Machine-learning estimates, not calculations

Compound	Functional	Remark	W_sep [J/m²]
Y (0001) coating on NaCl (001)	ML-r²SCAN+rVV10	this method failed a lab check: a work of adhesion's change between two substrates	0.43
cubic SmRh (100)/cubic ErAs (100) interface	ML-r²SCAN+rVV10	-	2.42